the junction between SrGe0.75Zr0.25O3 and K0.5Na0.5Ta0.25Nb0.75O3, (001) orientation, at the in-plane lattice constant of CaZrO3 was studied in an ML model of a dielectric-dependent hybrid + SOC (remark: this method failed a lab check), where its valence band lineup (first layer measured from the second layer) equals 0.00 eV.